Calculated results with some random noise added

| Crystal | Symmetry | Case | Theory | Remark | Result |
|---|---|---|---|---|---|
| wurtzite GaN | P63mc | As on N's site next to Mg on Ga's site | approximate HSE06 | As_N–Mg_Ga can rearrange into a lower defect | complex binding energy for As_{N}[+] + Mg_{Ga}[-] ⇌ (As_{N}-Mg_{Ga})[0] (positive if bound) 0.84 eV |
| β-Si3N4 | P63/m | V_{Si}–P_{Si} pair | approximate HSE06 | the host may rearrange around P_Si–v_Si(-2); P_Si–v_Si can rearrange into a lower defect; v_Si can rearrange into a lower defect | complex binding energy for P_{Si}[+] + V_{Si}[3-] ⇌ (P_{Si}-V_{Si})[2-] (positive if bound) 2.34 eV |
| o-HfO2 | Pca21 | Y_{Hf}–Mg_{Hf} pair | approximate HSE06 | the host may rearrange around Mg_Hf(0) | complex binding energy for Mg_{Hf}[0] + Y_{Hf}[-] ⇌ (Mg_{Hf}-Y_{Hf})[-] (positive if bound) 0.62 eV |
| beta-Ga2O3 | - | Ti_{Ga}–Ca_{Ga} pair | approximate HSE06 | - | complex binding energy for EF at the CBM (positive if bound) 0.01 eV |
| diamond (C) | - | Si_{C}–Si_{C} pair | approximate HSE06 | - | (2-/0) charge transition level above the VBM 5.06 eV |
| monoclinic ZrO2 | - | F_{i}–Y_{Zr} pair | approximate HSE06 | Y_Zr–F_i can rearrange into a lower defect; F_i can rearrange into a lower defect | complex binding energy for Y_{Zr}[-] + F_{i}[-] ⇌ (Y_{Zr}-F_{i})[2-] (positive if bound) 0.2 eV |
| diamond cubic Si | Fd-3m | vacancy of Si next to interstitial Li | approximate HSE06 | the atom fills the vacancy; the host may rearrange around v_Si(-2) | complex binding energy for EF at the CBM (positive if bound) 1.45 eV |
| zincblende ZnTe | - | V_{Zn}–V_{Zn} pair | approximate HSE06 | v_Zn–v_Zn can rearrange into a lower defect | complex binding energy for V_{Zn}[2-] + V_{Zn}[-] ⇌ (V_{Zn}-V_{Zn})[3-] (positive if bound) -0.13 eV |